Estimated by a model fitted to DFT

[estimated r2SCAN+rVV10] Ti-terminated Ti2AlN(0001) covered by Sb(0001) (remark: this method has passed no lab check, and failed one on pairs that react): interfacial work of separation = 2.84 J/m²
[estimated r2SCAN+rVV10] ScB12(111) (Fm-3m)/Ge2ON2(010) (Cmc21) (remark: this method failed a lab check: work of separation): interfacial work of separation = 3.48 J/m²
[estimated r2SCAN+rVV10] Fm-3m Au(111) on P-3m1 MgBe2N2(10-11) (remark: this method failed a lab check: work of separation): interfacial work of separation = 0.86 J/m²
[estimated r2SCAN+rVV10] Ti3Al(20-21) (P63/mmc)/Rh(100) (Fm-3m): interfacial work of separation = 6.26 J/m²